Task: estimate the ML-RPBE result for the (0001) facet of Cu4Ta2O9 (copper tantalum oxide) (P-3c1).
Answer: E_ads of CO (RPBE) -0.51 eV